Estimates from a network trained on simulations for known or invented materials (not first-principles results).

We ran ML-r2SCAN+D3 on amorphous Te-Sb-As (27 at.% Sb and 12 at.% As, balance Te) (remark: a learned potential made the glass) and found that its formation energy is 0.03 eV/atom.